Estimates for ideal, clean interfaces

formula; method; remark; interfacial work of separation [J/m2]
CaAg(111) (Cmcm)/La(111) (Fm-3m) interface; ML-estimated r2SCAN+rVV10; -; 1.45
La(0001) (P6_3/mmc)/Ti2Se(010) (Pnnm) interface; ML-estimated r2SCAN+rVV10; -; 2.17
Ni3Sn4(001) (C2/m)/RuO2(110) (P4_2/mnm) interface; ML-estimated r2SCAN+rVV10; -; 1.91
B-terminated ReB2(0001) covered by Cr(110); ML-estimated r2SCAN+rVV10; this method has passed no lab check, and failed one on pairs that react; 4.43
P63/mmc V2AlC(0001) on R-3m RbSmS2(10-14); ML-estimated r2SCAN+rVV10; this method failed a lab check: work of separation; 1.97
Ima2 Ba2In2O5(100) on Pnma MoO3(100); ML-estimated r2SCAN+rVV10; -; 0.45
Ru(0001) (P6_3/mmc)/CdAs2(110) (I4_122) interface; ML-estimated r2SCAN+rVV10; this method failed a lab check: work of separation; 2.83
Fm-3m InTe(100) on I4/mmm Ba2ZnN2(001); ML-estimated r2SCAN+rVV10; this method failed a lab check: work of separation; 0.78
TiRu(100) (Pm-3m)/MoP(10-11) (P-6m2) interface; ML-estimated r2SCAN+rVV10; -; 4.67
Co2FeAl(100) (Fm-3m)/PtIn2(111) (Fm-3m) interface; ML-estimated r2SCAN+rVV10; -; 2.32
I4/m Nb5Se4(100) on P4/mmm MnGa(001); ML-estimated r2SCAN+rVV10; -; 1.56
F-43m CuBr(100) on Fm-3m CaO(100); ML-estimated r2SCAN+rVV10; -; 0.71
La2O3(110) (Ia-3)/ZrOS(110) (P2_13) interface; ML-estimated r2SCAN+rVV10; -; 2.01
ScSi(111) (Cmcm)/V2GaC(0001) (P6_3/mmc) interface; ML-estimated r2SCAN+rVV10; -; 3.73
Ni5Ge3(110) (C2)/Sr(10-11) (P6_3/mmc) interface; ML-estimated r2SCAN+rVV10; -; 2.19
P63/mmc Lu(10-10) on Fm-3m KH(100); ML-estimated r2SCAN+rVV10; this method failed a lab check: work of separation; 0.79
Tm(10-10) (P6_3/mmc)/BaSiO3(001) (P2_12_12_1) interface; ML-estimated r2SCAN+rVV10; this method failed a lab check: work of separation; 1.4
BAsO4(100) (I-4)/KBr(100) (Fm-3m) interface; ML-estimated r2SCAN+rVV10; -; 0.23
FeP2(010) (Pnnm)/NaBiO3(0001) (R-3) interface; ML-estimated r2SCAN+rVV10; -; 0.28
ZrW2(111) (Fd-3m)/Ni(111) (Fm-3m) interface; ML-estimated r2SCAN+rVV10; -; 5.06
TaN(10-10) (P-6m2)/Gd3GaO6(110) (Cmc2_1) interface; ML-estimated r2SCAN+rVV10; this method failed a lab check: work of separation; 1.1
ScPd3(100) (Pm-3m)/CuGaSe2(110) (I-42d) interface; ML-estimated r2SCAN+rVV10; this method failed a lab check: work of separation; 1.91
CoPt(001) (P4/mmm)/Zr2Ni(211) (I4/mcm) interface; ML-estimated r2SCAN+rVV10; -; 5.19
WSi2(001) (I4/mmm)/CaSO4(001) (Cmcm) interface; ML-estimated r2SCAN+rVV10; this method failed a lab check: work of separation; 0.4
Fm-3m Rh2P(111) on Pnnm CuSe2(010); ML-estimated r2SCAN+rVV10; -; 1.53
corundum-type Ga2O3(11−20) covered by Zr(0001); ML-estimated r2SCAN+rVV10; this method failed a lab check: a work of adhesion's change between two substrates; 3.97
Ni3C(10-14) (R-3c)/YIr2(111) (Fd-3m) interface; ML-estimated r2SCAN+rVV10; -; 4.12
ZnSe(111)A (F-43m)/Ge(111) (Fd-3m) interface; ML-estimated r2SCAN+rVV10; -; 1.04
WB(110) covered by Cu3Au(111); ML-estimated r2SCAN+rVV10; this method has passed no lab check, and failed one on pairs that react; 2.94
WO2(100) covered by Ru(0001); ML-estimated r2SCAN+rVV10; this method has passed no lab check, and failed one on pairs that react; 2.36
MgCu2(100) (Fd-3m)/YVO4(110) (I4_1/amd) interface; ML-estimated r2SCAN+rVV10; this method failed a lab check: work of separation; 1.13
P6/mmm MgB2(10-10) on Fm-3m HfN(100); ML-estimated r2SCAN+rVV10; -; 3.39